Ca6Hf2O in Fm-3m was studied in ML-r2SCAN+rVV10, where its estimated band-gap energy equals 0.00 eV.